Approximate values: calculated results with some random noise added.

Result for Pm-3m LaSn3(111) on Pnma PtSi(011), approximate r²SCAN+rVV10 level, W$_{sep}$: about 1.95 J/m2.
Estimated W$_{sep}$ for the monoclinic BiSe$_2$(10$\bar{1}$)/tetragonal Ba$_2$PbO$_4$(001) interface (approximate r²SCAN+rVV10): 1.27 J/m2.
Next is P-6m2 MoC(10-10) on R-3m CaCN2(01-12) (remark: this method failed a lab check: work of separation), where approximate r²SCAN+rVV10 puts the W$_{sep}$ at about 0.66 J/m2.
Evaluating the W$_{sep}$ for the δ-NbN(100)/tetragonal Ga$_2$AsP(100) [zincblende (110)] interface (remark: this method failed a lab check: work of separation) with approximate r²SCAN+rVV10 gives about 1.3 J/m2.
This section concerns the half-Heusler VFeSb(100)/rock-salt NiO(100) interface, whose W$_{sep}$ in approximate r²SCAN+rVV10 is about 3.36 J/m2.
The approximate r²SCAN+rVV10 prediction for the W$_{sep}$ of the hexagonal Hf$_2$S(0001)/hexagonal V$_2$AlC(0001) interface is about 3.98 J/m2.
For the antiperovskite Ti$_3$AlN(110)/monoclinic AlWO$_4$(20$\bar{1}$) interface (remark: this method failed a lab check: work of separation), we find the approximate r²SCAN+rVV10 W$_{sep}$ to be about 2.85 J/m2.
For the orthorhombic ThSe$_2$(001)/hexagonal SrCuAs(11$\bar{2}$0) interface, we find the approximate r²SCAN+rVV10 W$_{sep}$ to be 0.8 J/m2.
The W$_{sep}$ for a Sn(100) coating on molybdite-type MoO$_3$(100) (remark: this method failed its lab check), according to approximate r²SCAN+rVV10, is about 0.52 J/m2.
For the W$_{sep}$ of the tetragonal CoPt(101)/C15 LuIr$_2$(111) interface, approximate r²SCAN+rVV10 yields 3.84 J/m2.
The entry for Im-3m Ta(110) on I-42d CuGaS2(101) (remark: this method failed a lab check: work of separation) records the approximate r²SCAN+rVV10 W$_{sep}$ as about 3.01 J/m2.
Checked the approximate r²SCAN+rVV10 W$_{sep}$ for the hexagonal Nb$_2$GaC(10$\bar{1}$0)/cubic SrTe(100) interface (remark: this method failed a lab check: work of separation) and got about 1.3 J/m2.
The entry for Sr(001) on SrMoO4(001) (scheelite structure) (remark: this method failed its lab check) records the approximate r²SCAN+rVV10 W$_{sep}$ as about 1.13 J/m2.
The table lists the approximate r²SCAN+rVV10 W$_{sep}$ for the cubic RbHgF$_3$(110)/monoclinic SrNb$_2$O$_6$(010) interface as about 1.1 J/m2.
If you need the W$_{sep}$ for a Cu(111) coating on Si-terminated W5Si3-type W$_5$Si$_3$(110), approximate r²SCAN+rVV10 gives 3.16 J/m2.
In this work, the W$_{sep}$ for Fm-3m Ni(100) on Fm-3m CsH(100) (remark: this method failed a lab check: work of separation) at the approximate r²SCAN+rVV10 level is about 1.10 J/m2.
